Estimates, from a fitted model

For each compound: ML-estimated refractive index; ML-estimated formation enthalpy per atom [eV per atom]; ML-estimated bulk modulus [GPa]
Ba3Fe2O7 2.3 -2.39 98
RbZr3Mn3F20 1.4 -3.56 36.1
Li2BeGe2Se6 (Fdd2) 2.5 -0.74 31.3
RbH2CuAsO3 1.7 -1.17 27.0
Cd0.7Hg0.3C2N2 1.6 0.35 16.1
B2CaGe2O8 1.7 -2.53 103
Cu5MoS2O14 1.9 -1.30 56
Ba2LuTaO6 2.1 -3.51 158
PtSeO4 2.3 -0.73 57
BaV2Zn0.48Ni2.52H2O10 2.0 -1.99 78
K6La3AlF18 1.4 -3.82 45.0
Gd3In5O12 2.0 -2.66 158
NaCdCl3(H2O)2 (Pnma) 1.6 -1.29 20.3
Na4AlZnRhF12 1.4 -2.91 56
CsGe2F9 1.4 -2.82 13.2
CaIBr 1.9 -2.10 15.0
HfNa2F6 1.4 -3.67 43.9
CaGa2C2O8 (C2/c) 1.6 -2.18 67
Rb2Mg1.6Zn0.4Mo3O12 1.7 -2.28 35.3
Na1.14Mg1.83Al4.74Si1.1931Se0.0369O12 1.6 -3.25 113
Rb3N 2.0 0.08 10.1
Cu2SiO4 2.0 -1.79 96
SmGaMoO6 2.1 -2.62 124
CoMnCuO4 2.8 -1.46 147